Estimates, from a fitted model

For each compound: ML-estimated band gap [eV]; ML-estimated Debye temperature θ_D [kelvin]; ML-estimated thermal conductivity κ [W m⁻¹ K⁻¹]; ML-estimated static relative permittivity
Hf3Tl6GeBi6Se19 is 0.51 160 0.421 105
K2Ga2SeO3 is 3.20 300 2.45 8.6
Ca2WO3F4 is 4.69 370 1.99 11.6
Mg0.3Mn0.7SiN2 is 3.72 730 8.4 11.1
Ta2Tl3AgSe12 is 1.06 150 0.58 19.2
HoCo0.092Ni0.828Sb is 0.29 310 2.47 20.6
V3Bi(CoO4)3 is 1.69 400 1.94 14.2
MgTl2TeSe is 1.10 140 0.485 33.2
Rb2ScAlPt3S10 is 1.57 210 1.46 9.9
Rb3TiCuCl9 is 1.89 170 0.53 7.5
Zn1.002Te0.97Sb0.0274P0.0006 is 2.16 220 8.2 10.4
BaGa2Si0.8Ge0.2S6 is 3.61 290 0.86 11.5
Ce15B8O2N23 is 3.38 410 4.71 20.4
NaCr(AsS3)2 is 1.44 240 1.31 12.1
In2FeSe0.2S3.8 is 1.39 260 2.08 13.4
K2Hg3(SiTe4)2 is 1.47 120 0.413 13.7
CaMg1.22Zn0.78N2 (space group P-3m1) is 2.62 580 5.8 17.0
Ni2GeS4 is 1.07 350 3.22 13.0
RbTbS0.78Se1.22 is 3.18 240 1.99 10.8
Cs4Ba3PbI12 is 3.23 110 0.315 8.9
Na2.76Ag0.24WClO4 is 4.09 270 1.21 6.5
K2BaC4O8 is 4.04 290 1.77 6.5
La1.3Nd0.7O3 is 4.96 350 2.18 26.6
HoPrO3 is 5.28 400 2.07 23.8
ScIn6Ga3S15 is 2.41 270 1.31 14.3
Tl3ZnIn2As3S10 is 2.00 190 0.58 23.8
SrCdSb2O7 is 3.67 430 2.03 14.5
Rb2AgAuBr6 is 1.41 120 0.50 12.0
Rb2Te0.7S0.3Cl6 is 2.51 160 0.52 7.5
CuN2.91As0.09 is 3.57 250 2.54 4.50
InAs0.79P0.21 is 0.56 250 11.3 14.7
Li0.665Ga0.635Ge0.3528Zr0.0072S2 is 3.58 320 2.59 8.2